ML-HSE06 + spin-orbit coupling predicts that the gallium arsenide/Si1−xGex (x = 0.21875) interface grown on Si(001) has an estimated first layer's gap of 1.08 eV.

ML-HSE06 + spin-orbit coupling predicts that the In0.125Al0.8125Ga0.0625Sb/In0.4375Al0.5Ga0.0625As0.1875Sb0.8125 interface grown on InP(001) has an estimated first layer's gap of 0.97 eV.

ML-HSE06 + spin-orbit coupling predicts that the In0.4375Al0.3125Ga0.25Sb/CdxMg1−xSe (x = 0.625) interface grown on InAs(001) has an estimated first layer's gap of 0.78 eV.

ML-HSE06 + spin-orbit coupling gives the Al0.6875Ga0.3125As0.75P0.25/InxAl1−xP (x = 0.625) interface grown on GaAs(110) an estimated first layer's gap of 1.98 eV.

ML-HSE06 + spin-orbit coupling gives the Si1−xGex (x = 0.75)/InxGa1−xP (x = 0.5) interface grown on Si0.25Ge0.75(110) an estimated first layer's gap of 0.88 eV.

ML-HSE06 + spin-orbit coupling predicts that the Si1−xGex (x = 0.96875)/Cd0.4375Mg0.5625S0.4375Se0.5625 interface grown on InP(001) has an estimated first layer's gap of 0.344 eV.

ML-HSE06 + spin-orbit coupling predicts that the InxGa1−xAs (x = 0.125)/In0.1875Al0.8125As0.5625P0.4375 interface grown on Al0.375Ga0.625As(001) has an estimated first layer's gap of 1.09 eV.

ML-HSE06 + spin-orbit coupling gives In0.3125Ga0.6875P0.25Sb0.75/Hg0.3125Zn0.125Cd0.375Mg0.1875Se on GaSb(001) an estimated first layer's gap of 0.430 eV.

ML-HSE06 + spin-orbit coupling predicts that the In0.1875Al0.375Ga0.4375As/gallium arsenide interface grown on GaAs(110) has an estimated first layer's gap of 1.61 eV.

ML-HSE06 + spin-orbit coupling gives GaP0.875Sb0.125/Al0.1875Ga0.8125As0.1875P0.8125 on GaAs(001) an estimated first layer's gap of 1.48 eV.

ML-HSE06 + spin-orbit coupling predicts that the AlxGa1−xN (x = 0.1875)/InxGa1−xN (x = 0.0625) interface grown on Al0.1875Ga0.8125N(0001) has an estimated first layer's gap of 3.63 eV.

ML-HSE06 + spin-orbit coupling gives the gallium antimonide/AlP1−xSbx (x = 0.3125) interface grown on InP(001) an estimated first layer's gap of 0.66 eV.